Estimates for ideal, clean interfaces

With estimated r2SCAN+rVV10, we obtain for the L12 NbIr₃(111)/tetragonal ZrAl₃(001) interface a work of separation per unit area of 4.8 J m⁻². Calculations on the tetragonal Mn₂Au(001)/orthorhombic Ti₃B₄(001) interface with estimated r2SCAN+rVV10 yield a work of separation per unit area of 3.4 J m⁻². With estimated r2SCAN+rVV10, we obtain for Mo-terminated rhombohedral MoB2-type MoB₂(0001) covered by Li(110) (remark: this method has passed no lab check, and failed one on pairs that react) an interface separation energy of 2.1 J m⁻². Calculations on the hexagonal NbAu₂(101̄0)/cubic YMg(110) interface with estimated r2SCAN+rVV10 yield a work of separation per unit area of 3.1 J m⁻². Calculations on the D022 NbGa₃(101)/cubic K₂Pt(111) interface with estimated r2SCAN+rVV10 (remark: this method failed a lab check: work of separation) yield a work of separation per unit area of 1.5 J m⁻². Calculations on Hf-terminated orthorhombic perovskite-type SrHfO₃(010) covered by Ba(110) with estimated r2SCAN+rVV10 (remark: this method failed a lab check: a work of adhesion's change between two substrates) yield an interface separation energy of 1.3 J m⁻². With estimated r2SCAN+rVV10, we obtain for the bcc Nb(110)/foordite SnNb₂O₆(100) interface (remark: this method failed a lab check: work of separation) a work of separation per unit area of 1.5 J m⁻². With estimated r2SCAN+rVV10, we obtain for the CsCl-type YbPd(111)/trigonal SiO₂(101̄0) interface (remark: this method failed a lab check: work of separation) a work of separation per unit area of 2.7 J m⁻². With estimated r2SCAN+rVV10, we obtain for the tetragonal AgAlSe₂(110)/rhombohedral YOF(0001) interface a work of separation per unit area of 0.5 J m⁻². Calculations on the B2 TiRe(110)/tetragonal SnO₂(100) interface with estimated r2SCAN+rVV10 (remark: this method failed a lab check: work of separation) yield a work of separation per unit area of 4 J m⁻². With estimated r2SCAN+rVV10, we obtain for Rh(111) on Ni2Si(101) (Co2Si structure) (remark: this method has passed no lab check, and failed one on pairs that react) an interface separation energy of 4.7 J m⁻². Calculations on I4/mmm In(001) on I4/mcm Co2B(211) with estimated r2SCAN+rVV10 yield a work of separation per unit area of 2.4 J m⁻². With estimated r2SCAN+rVV10, we obtain for the monoclinic Zn₃Mo₂O₉(001)/trigonal CaMg₂As₂(0001) interface a work of separation per unit area of 1.1 J m⁻². With estimated r2SCAN+rVV10, we obtain for the TaN(101̄0) [P6̄2m]/cubic CsCl(110) interface (remark: this method failed a lab check: work of separation) a work of separation per unit area of 0.9 J m⁻². Calculations on the trigonal HfS₂(0001)/trigonal Ge₂As₂Te₅(0001) interface with estimated r2SCAN+rVV10 yield a work of separation per unit area of 0.3 J m⁻². With estimated r2SCAN+rVV10, we obtain for the tetragonal TiAl(110)/orthorhombic Te₂SO₇(010) interface (remark: this method failed a lab check: work of separation) a work of separation per unit area of 0.8 J m⁻². Calculations on the cubic GaAs(110)/cubic CsCl(110) interface with estimated r2SCAN+rVV10 yield a work of separation per unit area of 0.3 J m⁻². Calculations on the fcc Pd(111)/D03 LaMg₃(100) interface with estimated r2SCAN+rVV10 yield a work of separation per unit area of 3.7 J m⁻². With estimated r2SCAN+rVV10, we obtain for the tetragonal Ca₄As₂O(101)/tetragonal K₂UO₄(001) interface a work of separation per unit area of 0.7 J m⁻². With estimated r2SCAN+rVV10, we obtain for the cubic CdTe(110)/orthorhombic InS(100) interface a work of separation per unit area of 0.2 J m⁻². With estimated r2SCAN+rVV10, we obtain for rhombohedral MoB2-type MoB₂(011̄2) covered by Fe(110) (remark: this method has passed no lab check, and failed one on pairs that react) an interface separation energy of 4.1 J m⁻². With estimated r2SCAN+rVV10, we obtain for P4/nmm BaHfN2(001) on R-3m KYS2(10-14) a work of separation per unit area of 1.1 J m⁻². With estimated r2SCAN+rVV10, we obtain for SiO₂(111) (α-cristobalite type) covered by Co(0001) (remark: this method failed a lab check: a work of adhesion's change between two substrates) an interface separation energy of 0.9 J m⁻². With estimated r2SCAN+rVV10, we obtain for the tetragonal Ta₂Si(211)/hexagonal TaSi₂(101̄0) interface a work of separation per unit area of 4 J m⁻². With estimated r2SCAN+rVV10, we obtain for Im-3m V(100) on Pbcn FeAl3Si2(100) a work of separation per unit area of 4.1 J m⁻². With estimated r2SCAN+rVV10, we obtain for Fm-3m Cu(111) on P312 SrGeTeO6(0001) (remark: this method failed a lab check: work of separation) a work of separation per unit area of 0.4 J m⁻². Calculations on the orthorhombic HfSi(001)/tetragonal ZnCN₂(110) interface with estimated r2SCAN+rVV10 (remark: this method failed a lab check: work of separation) yield a work of separation per unit area of 1.1 J m⁻². Calculations on Fd-3m LaMg2(100) on P4/mmm FePt(001) with estimated r2SCAN+rVV10 yield a work of separation per unit area of 3.4 J m⁻². Calculations on rhombohedral trifluoride-type AlF₃(101̄0) covered by Au(111) with estimated r2SCAN+rVV10 (remark: this method failed a lab check: a work of adhesion's change between two substrates) yield an interface separation energy of 0.2 J m⁻². Calculations on the hexagonal La(0001)/β-BaO₂H₂(001) interface with estimated r2SCAN+rVV10 (remark: this method failed a lab check: work of separation) yield a work of separation per unit area of 1 J m⁻². With estimated r2SCAN+rVV10, we obtain for Co-terminated FeSi-type CoSi(111) covered by Re(0001) (remark: this method has passed no lab check, and failed one on pairs that react) an interface separation energy of 4.2 J m⁻². With estimated r2SCAN+rVV10, we obtain for C2/c LiTa3O8(010) on Pnma Sr2Ge(100) a work of separation per unit area of 1.5 J m⁻².